Estimated by a model fitted to DFT

Compound  Symmetry  Case  Theory  Remark  Result
bulk 2H-WSe2  -  interstitial Br atoms [-1]  estimated r2SCAN  -  diffusion barrier 1.24 eV
bulk 2H-WS2  -  nearest-neighbor pair of a Cu_i interstitial and oxygen replacing a sulfur atom  surrogate HSE06  -  E_B (neutral) 0.18 eV
monoclinic HfO2  -  N on O's site next to interstitial Hf  estimated HSE06  shallow levels aren't counted  thermodynamic charge transition level (+1/0) from the valence band 4.88 eV
GaSb  F-43m  interstitially diffusing W in the +2 charge state, zinc-blende  ML-HSE06  -  migration enthalpy 1.12 eV
periclase (MgO)  -  Li on Mg's site next to N on O's site  ML-estimated HSE06  shallow levels aren't counted  ε(+4/+3) referenced to the valence band edge 0.1 eV
Hf0.5Zr0.5O2 in hafnia's polar orthorhombic form, with Hf and Zr in alternate (001) planes  -  complex of P on the Hf sublattice and Ti at a site normally held by Hf at nearest-neighbour separation  ML-predicted HSE06  -  binding energy (positive if they attract) (P_Hf(+1) + Ti_Hf(+1) → P_Hf–Ti_Hf(+2)) 0.44 eV
germanium  -  Br at a Ge site paired with substitutional Zn on the Ge sublattice  ML-HSE06  -  pair binding energy (Br_Ge(+1) + Zn_Ge(-2) → Br_Ge–Zn_Ge(-1)) 1.35 eV
zinc-blende ZnSe  F-43m  complex of a V_Se vacancy and a Ni atom at an interstitial site  estimated HSE06  -  binding energy (positive if they attract) (v_Se(-2) + Ni_i(0) → v_Se–Ni_i(-2)) 1.05 eV
InGaZnO4  P2/m  Al_Zn-N_i complex, an ordered alloy  ML-estimated HSE06  -  binding energy (attraction positive) for Al_Zn(+1) + N_i(+1) → Al_Zn–N_i(+2) -0.39 eV
α-quartz SiO2  P3221  F_O substitutional defect next to Ca substituting for Si  estimated HSE06  -  binding energy (positive if they attract) (Ca_Si(0) + F_O(+1) → Ca_Si–F_O(+1)) 2.34 eV
α-Al2O3  -  diffusing Co interstitials [+2]  surrogate r2SCAN  -  diffusion barrier 3.14 eV
4H-SiC  P63mc  Sn on Si's site next to interstitial vanadium (V, which isn't a vacancy)  ML-estimated HSE06  -  pair binding energy for (Sn<sub>Si</sub>-vanadium<sub>i</sub>)<sup>×</sup> from Sn<sub>Si</sub><sup>×</sup> + vanadium<sub>i</sub><sup>×</sup> (isolated defects minus complex) 0.21 eV
Si  -  Zr(i), q = +1, diamond-cubic  ML-estimated r2SCAN  -  hopping barrier for long-range diffusion 2.3 eV
CuAu-I ordered InGaAs2  P-4m2  nearest-neighbour configuration of N occupying one As site and Ca occupying one In site, an ordered alloy  surrogate HSE06  -  Fermi-level-dependent binding energy at the valence band's top 0.67 eV
monoclinic ZrO2  P21/c  Nb_Zr-Zn_Zr pair  ML-predicted HSE06  -  reaction energy gain for Nb_Zr(+1) + Zn_Zr(0) → Nb_Zr–Zn_Zr(+1) 0.25 eV
beta-Ga2O3  -  Si replacing a Ga atom beside Mo on the Ga site  surrogate HSE06  shallow levels aren't counted  +3/+2 level, VBM-referenced 1.78 eV
bixbyite In2O3  -  Be on the In sublattice directly beside substitutional Se on the O site  ML-HSE06  -  binding energy for Be_In(+1) + Se_O(+2) → Be_In–Se_O(+3) 3.09 eV
bulk hexagonal BN  -  nearest-neighbour configuration of the B monovacancy and one Na atom in an interstitial position  ML-predicted HSE06  shallow levels aren't counted  charge transition level (-1/-2) below the conduction band minimum 1.99 eV
anatase TiO2  -  Se on the O sublattice and a single Mn atom replacing Ti on neighbouring sites  estimated HSE06  -  binding energy associated with Mn_Ti(0) + Se_O(+6) → Mn_Ti–Se_O(+6) 0.23 eV
rutile SnO2  P42/mnm  Ge_Sn-N_O complex  estimated HSE06  -  neutral-state association energy 0.09 eV
ZrN  -  Re_Zr + V_Zr complex, rock-salt  ML-estimated r2SCAN  -  migration barrier 3.9 eV
sinoite (Si2N2O)  -  nearest-neighbor pair of a vacancy on the O site and Mo in place of one Si atom  ML-predicted HSE06  shallow levels aren't counted  0/-1 charge-state transition energy above the VBM 4.31 eV
rhombohedral LaAlO3  -  nearest-neighbour configuration of Sn occupying one Al site and the Ti-on-Al substitution  estimated HSE06  shallow levels aren't counted  (+1/0) level measured from the valence band maximum 4.84 eV
2H-AlN  -  Sc_Al substitutional defect next to one As atom in place of a host N atom  ML-HSE06  shallow levels aren't counted  ε(+2/+1) above the valence band maximum 0.85 eV
Y3Al5O12  Ia-3d  migration of interstitial carbon, garnet, charge -2  ML-estimated HSE06  -  long-range migration barrier 1.41 eV
wurtzite ZnO  -  Ti in place of one Zn atom next to an extra, interstitial Ni atom  ML-predicted HSE06  shallow levels aren't counted  transition level above valence band (+3/+2) 1.15 eV
Y2O3  Ia-3  Bi migration by the interstitial mechanism, bixbyite, charge -1  surrogate r2SCAN  -  diffusion barrier 1.24 eV
SnO  P4/nmm  magnesium migration by the interstitial mechanism, tetragonal, charge +2  estimated HSE06  -  activation energy for migration 0.62 eV
zinc-blende SiGe  -  interstitial Cr with In occupying one Ge site as its nearest neighbour, an ordered alloy  estimated HSE06  -  binding energy in the neutral charge state 1.4 eV
zinc-blende InP  F-43m  O on P's site next to interstitial vanadium (V, which isn't a vacancy)  ML-predicted DFT-HSE06  -  binding energy (positive if they attract) (O_P(0) + vanadium_i(0) → O_P–vanadium_i(0)) 1.04 eV
quartz-type GeO2  -  interstitial Sb in charge state +5  ML-predicted HSE06  -  diffusion barrier 1.67 eV
Rh  -  Zr_Rh–V_Rh complex, fcc  ML-estimated r2SCAN  -  migration barrier 1.96 eV